Estimates, from a fitted model

Columns: ML-estimated hardness [HV]; ML-estimated characteristic Debye temperature [K]; ML-estimated volume per atom [Å³]
Ta<sub>0.95</sub>W<sub>0.05</sub>C (Fm-3m) = 1900 584 10.99
Mn<sub>0.2</sub>Ni<sub>0.8</sub>Ir = 290 364 12.93
Y2V17 = 490 348 15.53
Ta<sub>3</sub>Mo<sub>7</sub> = 490 385 16.26
Ta<sub>0.3</sub>V<sub>0.7</sub>C = 3300 779 9.82
Zr<sub>3</sub>Ge = 800 283 20.8
Ce0.9Sm0.1N = 1500 383 16.23
NbMnO<sub>4</sub> = 1000 492 11.48
PtNbVMoW = 753 340 15.45
TiBi = 280 218 23.6
HfNbV = 370 208 18.29
TaNbVReMo (Im-3m) = 623 339 15.89
Li5Si3 = 390 545 15.78
Dy2Os2O7 (Fd-3m) = 1400 413 12.09
TaCo2B4 = 1900 668 8.55
Si<sub>0.98</sub>Ge<sub>0.02</sub>C<sub>1.017</sub>B<sub>0.015</sub> (P6<sub>3</sub>mc) = 2700 1063 10.44